Estimates for ideal, clean interfaces

Task: estimate the ML-predicted r2SCAN+rVV10 result for CrB-type NiB (010) on top of hexagonal TaS$_{2}$ (0001).
Answer: work of separation 1.34 J/m²

Q: What does ML-predicted r2SCAN+rVV10 give for orthorhombic ThSe$_{2}$ (101) on top of cubic Cs$_{2}$TeCl$_{6}$ (110)?
A: The work of separation is 0.25 J/m².

Q: What does ML-predicted r2SCAN+rVV10 give for hexagonal Ti (10$\bar{1}$1) on top of orthorhombic Y$_{3}$Ge$_{5}$ (011)?
A: The work of separation is 3.55 J/m².

Q: What does ML-predicted r2SCAN+rVV10 give for cubic Mo$_{3}$Si (110) on top of hexagonal Mg (0001)?
A: The work of separation is 2.57 J/m².

Task: estimate the ML-predicted r2SCAN+rVV10 result for Pmmn Cu3Ge(001) on R-3m RbHoS2(10-11) (remark: this method failed a lab check: work of separation).
Answer: work of separation 0.72 J/m²

Q: What does ML-predicted r2SCAN+rVV10 give for orthorhombic TaNi$_{3}$ (100) on top of hexagonal TaSi$_{2}$ (10$\bar{1}$1)?
A: The work of separation is 4.25 J/m².

Task: estimate the ML-predicted r2SCAN+rVV10 result for CsCl-type HoRh (111) on top of InSe (0001) [P6$_{3}$/mmc] (remark: this method failed a lab check: work of separation).
Answer: work of separation 1.51 J/m²

Q: What does ML-predicted r2SCAN+rVV10 give for rhombohedral InF$_{3}$ (01$\bar{1}$2) on top of tetragonal CuGaSe$_{2}$ (103)?
A: The work of separation is 0.82 J/m².

Q: What does ML-predicted r2SCAN+rVV10 give for hexagonal PtSn (10$\bar{1}$0) on top of tetragonal NbAs (103)?
A: The work of separation is 1.31 J/m².

Task: estimate the ML-predicted r2SCAN+rVV10 result for R-3m Bi2GeTe4(0001) on Pnma ThSe2(001).
Answer: work of separation 0.55 J/m²

Task: estimate the ML-predicted r2SCAN+rVV10 result for hexagonal ScB$_{2}$ (11$\bar{2}$0) on top of orthorhombic AlGaN$_{2}$ (100) [wurtzite (11-20)] (remark: this method failed a lab check: work of separation).
Answer: work of separation 3.03 J/m²

Task: estimate the ML-predicted r2SCAN+rVV10 result for Pm-3m NiAl(110) on Pnnm CaBr2(010) (remark: this method failed a lab check: work of separation).
Answer: work of separation 0.3 J/m²

Task: estimate the ML-predicted r2SCAN+rVV10 result for D0a Cu$_{3}$Al (100) on top of triclinic CaGe$_{2}$O$_{5}$ (010) (remark: this method failed a lab check: work of separation).
Answer: work of separation 0.95 J/m²

Task: estimate the ML-predicted r2SCAN+rVV10 result for Ibam V6Si5(011) on R-3m Sb(0001).
Answer: work of separation 1.5 J/m²

Q: What does ML-predicted r2SCAN+rVV10 give for Fd-3m TiW(110) [bcc (110)] on Cmce KO(010) (remark: this method failed a lab check: work of separation)?
A: The work of separation is 0.86 J/m².

Task: estimate the ML-predicted r2SCAN+rVV10 result for trigonal CdAs$_{2}$O$_{6}$ (10$\bar{1}$0) on top of orthorhombic Pb$_{3}$O$_{4}$ (100).
Answer: work of separation 0.72 J/m²

Q: What does ML-predicted r2SCAN+rVV10 give for tetragonal Ti$_{4}$O$_{5}$ (001) on top of hexagonal VB$_{2}$ (10$\bar{1}$2)?
A: The work of separation is 3.74 J/m².

Q: What does ML-predicted r2SCAN+rVV10 give for Re (0001)/BiOCl (001) (remark: this method failed a lab check: a work of adhesion's change between two substrates)?
A: The work of separation is 0.46 J/m².

Q: What does ML-predicted r2SCAN+rVV10 give for P21 HfZrO4(001) [ferroelectric hafnia (100)] on I41/a HfGeO4(001)?
A: The work of separation is 3.11 J/m².

Q: What does ML-predicted r2SCAN+rVV10 give for orthorhombic PdGe (101) on top of orthorhombic KCuO$_{2}$ (010) (remark: this method failed a lab check: work of separation)?
A: The work of separation is 0.36 J/m².

Task: estimate the ML-predicted r2SCAN+rVV10 result for P-4m2 HgCdTe2(112) [zincblende (110)] on R-3m RbNdSe2(10-14).
Answer: work of separation 0.37 J/m²

Q: What does ML-predicted r2SCAN+rVV10 give for tetragonal TaP (001) on top of hexagonal ZnO (11$\bar{2}$0) (remark: this method failed a lab check: work of separation)?
A: The work of separation is 3 J/m².

Q: What does ML-predicted r2SCAN+rVV10 give for orthorhombic Ti$_{6}$Ge$_{5}$ (010) on top of tetragonal TaRu (101)?
A: The work of separation is 3.65 J/m².

Q: What does ML-predicted r2SCAN+rVV10 give for P4/mmm FePt(101) on P6/mmm YSi2(10-10)?
A: The work of separation is 3.25 J/m².